According to ML-r2SCAN+rVV10, amorphous Hf61Nb33Ge6 oxide (remark: a learned potential made the glass) has a formation energy of -3.30 eV/atom.

At the ML-r2SCAN+rVV10 level, amorphous Al51Si29K20 oxide (remark: a learned potential made the glass) shows a formation energy of -3.03 eV/atom.